Approximate values from a learned model for materials that may not exist:

[ML-r²SCAN] rhombohedral BaPH [R3m]: conduction-band effective mass = 0.5 m0